Estimated by a model fitted to DFT

With ML-predicted HSE06, we obtain for Na occupying one Si site in the first coordination shell of a single F atom replacing O in α-quartz SiO2 in P3221 (remark: shallow levels aren't counted) a thermodynamic +1/0 level above the valence band of 1.13 eV.
With ML-estimated HSE06, we obtain for a carbon interstitial paired with an O_i interstitial in wurtzite GaN (remark: shallow levels aren't counted) a ε(0/-2) − E_V of 2.96 eV.
With ML-predicted HSE06, we obtain for a single Sn atom replacing Ge in the first coordination shell of the F interstitial in diamond-cubic Ge in Fd-3m (remark: shallow levels aren't counted) a position of the +1/-1 level above the VBM of 0.12 eV.
With ML-HSE06, we obtain for a complex of substitutional bromine on the nitrogen sublattice and interstitial hydrogen in β-Si3N4 (remark: shallow levels aren't counted) a ε(+1/-1) − E_V of 4.18 eV.
With surrogate HSE06, we obtain for Zn on Ga's site next to interstitial Cl in β-Ga2O3 in C2/m (remark: shallow levels aren't counted) a transition level for +2/+1 relative to the VBM of 0.44 eV.
With estimated HSE06, we obtain for the Re_Al substitutional defect in the first coordination shell of Li substituting for Al in wurtzite AlN in P63mc (remark: shallow levels aren't counted) a (+1/0) level measured from the valence band maximum of 1.51 eV.
With ML-predicted HSE06, we obtain for the nearest-neighbour pair of the K_i defect and S on the Si sublattice in 3C-SiC (remark: shallow levels aren't counted) a transition level above valence band (+3/+2) of 0.97 eV.
With ML-predicted HSE06, we obtain for the In_Mo-S_i pair in bulk 2H-MoS2 (remark: shallow levels aren't counted) a E(+1/0) − E_VBM of 0.04 eV.